All values below are estimates from a machine-learned model of what the named method would give, not calculations or measurements. Some random noise has been added.

The interstitial-to-cluster binding energy obtained with ML-HSE06 for an extra O atom between lattice sites held at the SiV complex in Ge (remark: all defects neutral) is about 2.6 eV.
For an interstitial Zn atom paired with Pt on the Si sublattice at nearest-neighbour distance in SiGe, ordered as zinc blende (the real alloy is random), the neutral-state binding energy expected from ML-HSE06 is about 1.86 eV.
The value we adopt for the ML-HSE06 binding energy (energy released when two neutral defects form a neutral pair) of the Cu_i defect paired with one Fe atom in an interstitial position at nearest-neighbour distance in germanium is 0.8 eV.
For the attachment energy (one extra neutral interstitial joining a neutral cluster, positive if bound) for Ti at an interstitial site held at a dopant-vacancy complex of composition BiV in silicon, the ML-HSE06 value is 2.5 eV.
Density functional theory with ML-HSE06 puts the binding energy (separated minus paired, all defects neutral) for the first-neighbour pair formed by Be on the Ge sublattice and a single B atom replacing Ge in Ge (Fd-3m) at about -0.01 eV.
The ML-HSE06 functional places the pair binding strength (energy by which the neutral pair lies below its separate neutral constituents) for Hf on a host lattice site and a single B atom replacing Si on neighbouring sites in silicon at 1.0 eV.
Within ML-HSE06, the neutral complex binding energy for a pair of adjacent defects in silicon comprising the Mo-on-Si substitution and the Co_i defect comes to about 1.92 eV.
Based on ML-HSE06, the pair binding energy for a complex of the In_Ge substitutional defect and a single Ni interstitial at nearest-neighbour separation in germanium (remark: all defects neutral) is estimated at 1.1 eV.
For Na at an interstitial site held at a dopant-vacancy complex of composition Be3V in germanium, we find the ML-HSE06 interstitial trapping energy (energy before capture minus energy after, neutral charge states throughout) to be 2.8 eV.
For a system consisting of the nearest-neighbour configuration of one Nb atom in place of a host Si atom and Hf substituting for Ge in SiGe, ordered as zinc blende (the real alloy is random), the ML-HSE06 complex binding energy (sum of the two neutral formation energies minus that of the neutral pair) is 2.19 eV.
The ML-HSE06 defect-defect binding energy for SiGe, ordered as zinc blende (the real alloy is random) containing one Mg atom in place of a host Ge atom and the H-on-Ge substitution as nearest neighbours (remark: all defects neutral) is 1.90 eV.
The predicted pair binding energy for SiGe, ordered as zinc blende (the real alloy is random) containing the Cu-on-Ge substitution and the F_i defect as nearest neighbours (remark: all defects neutral), using ML-HSE06, is 1.64 eV.
Within ML-HSE06, the pairwise binding energy for the Br_Si substitutional defect next to Fe occupying one Ge site in SiGe (remark: all defects neutral) comes to 2.02 eV.
Evaluating the complex binding energy (sum of the two neutral formation energies minus that of the neutral pair) for the Al_i defect and substitutional Mg on the Ge site on neighbouring sites in germanium with ML-HSE06 gives 2.1 eV.
In the case of the defect in Ge made by adding a single Cu interstitial to the vacancy-dopant cluster GaV, the attachment energy (one extra neutral interstitial joining a neutral cluster, positive if bound) from ML-HSE06 is about 3.6 eV.
